Estimates, from a fitted model

Columns: ML-estimated melting point T_m [kelvins]; ML-estimated bulk modulus [gigapascals]; ML-estimated formation enthalpy [eV per atom]
Li<sub>3</sub>B<sub>2</sub>H<sub>6</sub>N<sub>5</sub> | 760 28.0 -0.69
ScMg<sub>2</sub> | 1200 51 -0.10
Tl10Cu3F16 | 760 33.5 -1.8
Rb<sub>2</sub>PSe<sub>3</sub> | 850 15.0 -1.0
La<sub>0.01</sub>Gd<sub>0.99</sub>S<sub>1.007</sub>O<sub>0.015</sub> | 2600 101 -2.3
PbMoNb<sub>2</sub>Na<sub>2</sub>O<sub>10</sub> | 1300 68 -2.3
Ag<sub>3</sub>SbS<sub>4</sub> | 910 41.0 -0.17
Fe5Te3 | 1200 51 -0.13